Estimated by a model fitted to DFT

When the cubic PtSn2(110)/perovskite LaLuO3(100) interface is calculated with surrogate r2SCAN+rVV10 (remark: this method failed a lab check: work of separation), the work of separation per unit area is 0.92 J/m^2.

When the B2 ErMg(111)/rhombohedral KLaTe2(0001) interface is calculated with surrogate r2SCAN+rVV10 (remark: this method failed a lab check: work of separation), the work of separation per unit area is 0.55 J/m^2.

We ran surrogate r2SCAN+rVV10 on the tetragonal SrMoO4(112)/orthorhombic Ag3PSe4(010) interface and found that its work of separation per unit area is 0.46 J/m^2.

When the hexagonal Ru(0001)/orthorhombic Te2SO7(110) interface is calculated with surrogate r2SCAN+rVV10 (remark: this method failed a lab check: work of separation), the work of separation per unit area is 1.35 J/m^2.

When the monoclinic Ta6S(10-1)/rutile RuO2(100) interface is calculated with surrogate r2SCAN+rVV10, the work of separation per unit area is 4.91 J/m^2.

When the WC-type ZrTe(10-10)/cubic LuPd(100) interface is calculated with surrogate r2SCAN+rVV10, the work of separation per unit area is 1.88 J/m^2.

When the body-centered tetragonal In(101)/cubic GaAs(110) interface is calculated with surrogate r2SCAN+rVV10 (remark: this method failed a lab check: work of separation), the work of separation per unit area is 0.73 J/m^2.

We ran surrogate r2SCAN+rVV10 on Pnma IrGe(101) on P21/c La2Si2O7(001) (remark: this method failed a lab check: work of separation) and found that its work of separation per unit area is 0.97 J/m^2.